{"formula": "LaPbCsBr₆", "sg": "P3̄1c, no. 163", "xc": "ML-r2SCAN+rVV10 shifted to the HSE06 gap", "predicted onset energy in excess of the band gap E_g [eV]": 0.045}
{"formula": "HoCaBa₂Rb₂Cl₁₁", "sg": "I4/mmm, no. 139", "xc": "ML-r2SCAN shifted to the HSE06 gap", "remark": "4f levels left out", "predicted onset energy in excess of the band gap E_g [eV]": 0.189}
{"formula": "PbCaS2", "sg": "R-3m", "xc": "ML-r2SCAN shifted to the HSE06 gap", "predicted onset energy in excess of the band gap E_g [eV]": 0.249}
{"formula": "K₂SnS₆H₆", "sg": "P1̄, no. 2", "xc": "ML-r2SCAN+rVV10 shifted to the HSE06 gap", "predicted onset energy in excess of the band gap E_g [eV]": 0.135}
{"formula": "strontium pyroniobate", "sg": "Cmc2₁, no. 36", "xc": "ML-r2SCAN shifted to the HSE06 gap", "predicted onset energy in excess of the band gap E_g [eV]": 0.471}
{"formula": "FeCr₂O₁₀Pa", "sg": "C2/m, no. 12", "xc": "ML-r2SCAN+U+rVV10 shifted to the HSE06 gap", "predicted onset energy in excess of the band gap E_g [eV]": 0.094}
{"formula": "Hg₄Cd₆Mg₂RbCs₂N₉", "sg": "P1̄, no. 2", "xc": "ML-r2SCAN+rVV10 shifted to the HSE06 gap", "predicted onset energy in excess of the band gap E_g [eV]": 0.192}
{"formula": "AgRb₂Cs₆BBr₁₀", "sg": "I4mm, no. 107", "xc": "ML-r2SCAN+rVV10 shifted to the HSE06 gap", "predicted onset energy in excess of the band gap E_g [eV]": 0.163}
{"formula": "PaMgBSO₅F₂", "sg": "P6̄2m, no. 189", "xc": "ML-r2SCAN shifted to the HSE06 gap", "predicted onset energy in excess of the band gap E_g [eV]": 0.069}
{"formula": "PdMoI6", "sg": "Pc", "xc": "ML-r2SCAN+U shifted to the HSE06 gap", "predicted onset energy in excess of the band gap E_g [eV]": 0.083}
{"formula": "Cs2W2O7", "sg": "C2/m", "xc": "ML-r2SCAN shifted to the HSE06 gap+SOC", "predicted onset energy in excess of the band gap E_g [eV]": 0.088}
{"formula": "ordered In₂.₅Ga₂.₅AgS₈", "sg": "C2, no. 5", "xc": "ML-r2SCAN+rVV10 shifted to the HSE06 gap", "predicted onset energy in excess of the band gap E_g [eV]": 0.294}
{"formula": "PuCa₂O₅", "sg": "C2/c, no. 15", "xc": "ML-r2SCAN shifted to the HSE06 gap", "predicted onset energy in excess of the band gap E_g [eV]": 0.138}
{"formula": "Cd₂Zn₄Na₆Te₃Se₁₈", "sg": "P1̄, no. 2", "xc": "ML-r2SCAN shifted to the HSE06 gap", "predicted onset energy in excess of the band gap E_g [eV]": 0.136}
{"formula": "CaBiO₃", "sg": "R3, no. 146", "xc": "ML-r2SCAN shifted to the HSE06 gap", "predicted onset energy in excess of the band gap E_g [eV]": 0.199}
{"formula": "strontium yttrium tantalate", "sg": "Pn3̄, no. 201", "xc": "ML-r2SCAN shifted to the HSE06 gap", "predicted onset energy in excess of the band gap E_g [eV]": 0.231}
{"formula": "ZrPaCrO₆", "sg": "P3̄1c, no. 163", "xc": "ML-r2SCAN+U shifted to the HSE06 gap", "predicted onset energy in excess of the band gap E_g [eV]": 0.162}
{"formula": "K2NaScBr6", "sg": "Fm-3m", "xc": "ML-r2SCAN+rVV10 shifted to the HSE06 gap", "predicted onset energy in excess of the band gap E_g [eV]": 0.115}
{"formula": "CoCuAgF₆", "sg": "C2/c, no. 15", "xc": "ML-r2SCAN+U shifted to the HSE06 gap", "predicted onset energy in excess of the band gap E_g [eV]": 0.040}
{"formula": "K3TcN3", "sg": "P21/c", "xc": "ML-r2SCAN shifted to the HSE06 gap", "predicted onset energy in excess of the band gap E_g [eV]": 0.102}
{"formula": "TiKCs₂I₆", "sg": "C2/m, no. 12", "xc": "ML-r2SCAN+U+rVV10 shifted to the HSE06 gap", "predicted onset energy in excess of the band gap E_g [eV]": 0.334}
{"formula": "CsUO3Br", "sg": "P21/m", "xc": "ML-r2SCAN shifted to the HSE06 gap+SOC", "predicted onset energy in excess of the band gap E_g [eV]": 0.058}
{"formula": "La6S8Se", "sg": "P-4m2", "xc": "ML-r2SCAN shifted to the HSE06 gap", "predicted onset energy in excess of the band gap E_g [eV]": 0.747}
{"formula": "CdCu₂SiTe₄", "sg": "I4̄2m, no. 121", "xc": "ML-r2SCAN shifted to the HSE06 gap", "predicted onset energy in excess of the band gap E_g [eV]": 0.080}